Estimated by a model fitted to DFT

compound & functional & W$_{sep}$ [J m-2] \\
\hline
Ge$_{2}$Sb$_{2}$Te$_{5}$(0001) on top of V$_{2}$O$_{5}$(001) & ML-estimated r²SCAN+rVV10 & 0.37 \\